Within ML-DFT (r2SCAN), Pt8Zn3Ca3 (Immm) is found to have a mean imaginary part of the interband dielectric function from 800 to 2500 nm of 38.
PdCa3Si3 (C2) was studied in ML-DFT (r2SCAN), where its mean imaginary part of the interband dielectric function from 800 to 2500 nm equals 16.
Cu3Zn3Sc7Hf3 (R-3m) was studied in ML-DFT (r2SCAN), where its mean imaginary part of the interband dielectric function from 800 to 2500 nm equals 39.
Within ML-DFT (r2SCAN), Ni2NbTi2 (P4/mbm) is found to have a mean imaginary part of the interband dielectric function from 800 to 2500 nm of 57.
Within ML-DFT (r2SCAN), Ru5Sn5Mg3Ca2N5 (I4mm) is found to have a mean imaginary part of the interband dielectric function from 800 to 2500 nm of 25.
Ti2Ga5 (P4/mbm) was studied in ML-DFT (r2SCAN), where its mean imaginary part of the interband dielectric function from 800 to 2500 nm equals 38.
Rh4Pd27Al2Hf3 (P4/mmm) was studied in ML-DFT (r2SCAN), where its mean imaginary part of the interband dielectric function from 800 to 2500 nm equals 54.
Within ML-DFT (r2SCAN), Sr2RhPd3Ge4 (P-4m2) is found to have a mean imaginary part of the interband dielectric function from 800 to 2500 nm of 38.
Within ML-DFT (r2SCAN), In6Ca2As3 (P-62m) is found to have a mean imaginary part of the interband dielectric function from 800 to 2500 nm of 25.
Within ML-DFT (r2SCAN), YAu6Ge5 (Cmmm) is found to have a mean imaginary part of the interband dielectric function from 800 to 2500 nm of 61.
Cu6Ga8Zn2Al2Si (C2/m) was studied in ML-DFT (r2SCAN), where its mean imaginary part of the interband dielectric function from 800 to 2500 nm equals 55.
Within ML-DFT (r2SCAN), SnCaRh2 (I4/mmm) is found to have a mean imaginary part of the interband dielectric function from 800 to 2500 nm of 24.
Within ML-r2SCAN+rVV10, AuSnBa2 (R3m) is found to have a mean imaginary part of the interband dielectric function from 800 to 2500 nm of 16.
V14MnH2N7 (Pmmm) was studied in ML-DFT (r2SCAN), where its mean imaginary part of the interband dielectric function from 800 to 2500 nm equals 47.
Within ML-DFT (r2SCAN), Hf3Mn20Nb3Si6Sn2 (F-43m) is found to have a mean imaginary part of the interband dielectric function from 800 to 2500 nm of 45.
Within ML-DFT (r2SCAN), La2Ni3PdP4 (P-4m2) is found to have a mean imaginary part of the interband dielectric function from 800 to 2500 nm of 30.
Ga2Cu5Pd (Pbam) was studied in ML-DFT (r2SCAN), where its mean imaginary part of the interband dielectric function from 800 to 2500 nm equals 31.
In2ZnMgY (I-4m2) was studied in ML-DFT (r2SCAN), where its mean imaginary part of the interband dielectric function from 800 to 2500 nm equals 31.
Within ML-DFT (r2SCAN), YLa2In2Zn2Si4 (Immm) is found to have a mean imaginary part of the interband dielectric function from 800 to 2500 nm of 35.
Within ML-DFT (r2SCAN), Nb6MnAs2 (P-62m) is found to have a mean imaginary part of the interband dielectric function from 800 to 2500 nm of 52.
YNbIn4Ni12Ge3Rh3 (Amm2) was studied in ML-DFT (r2SCAN), where its mean imaginary part of the interband dielectric function from 800 to 2500 nm equals 45.
Within ML-DFT (r2SCAN), Sr12Zn9MoPd5Pt5 (Pmm2) is found to have a mean imaginary part of the interband dielectric function from 800 to 2500 nm of 33.
Within ML-DFT (r2SCAN), Th2Si (I4/mcm) is found to have a mean imaginary part of the interband dielectric function from 800 to 2500 nm of 56.
Within ML-DFT (r2SCAN), Au5LaCa2Ba2 (P4/mmm) is found to have a mean imaginary part of the interband dielectric function from 800 to 2500 nm of 21.